# Estimates from a network trained on simulations (not first-principles results)

Ba4Mg4AlGa6Au [P-3m1] by ML-DFT-r2SCAN -> lateral contraction ratio ν 0.248
C16H18ClNb3O [P-1] by ML-r2SCAN+rVV10 -> electron density-of-states effective mass 10.8 m₀
Sr2ScAlO5 [Cmc21], at T = 300 K by ML-DFT-r2SCAN -> polycrystalline lattice thermal conductivity (100 nm grain size) 3.73 W m⁻¹ K⁻¹
La (111)/TiAl-terminated Ti3AlC (001) stack by ML-r2SCAN+rVV10 -> interface distance d_int 2.67 angstrom
SrTi2Ru3 [P6/mmm] by ML-DFT-r2SCAN -> elastic stiffness constant C11 206 GPa
Mo2B [P-3m1] by ML-r2SCAN+rVV10 -> net magnetic moment μ 0.000 μB per atom
Sr3Ru2Bi4 [C2/m] by ML-r2SCAN+rVV10 -> reflectivity for light of wavelength 450 nm 42.9 %
Ag5LaO4 [Pbca] by ML-DFT-r2SCAN -> density 7.65 g/cm³
Ba2Bi2O2S3 [C2/m] by ML-r2SCAN + spin-orbit coupling -> bandgap (r2SCAN, SOC included) 1.51 eV
Lu2Br3Cl3 [P312] by ML-r2SCAN+rVV10 -> estimated slope of the minimum direct gap vs. ln(V/V0) 2.44 eV
Al3V3Cu3Mo2O21 [Imma] by ML-r2SCAN+U -> elastic stiffness constant C33 198 GPa
PrY4AgTe2S6 [P1] by ML-r2SCAN + spin-orbit coupling (remark: 4f levels left out) -> bandgap (r2SCAN, SOC included) 1.47 eV
Ca2SeS [Fm-3m] by ML-r2SCAN + spin-orbit coupling -> spin splitting ΔEVB 0.00 meV
YCuTe2 [P3m1] by ML-DFT-r2SCAN -> electron density-of-states effective mass 1.58 m₀
cubic CeO2 (110)/tetragonal LaOF (001) stack by ML-r2SCAN+rVV10 -> shortest interatomic distance across the interface 2.31 angstrom
Pa4Al3 [P6/mmm] by ML-DFT-r2SCAN -> reflectivity for light of wavelength 650 nm 68.9 %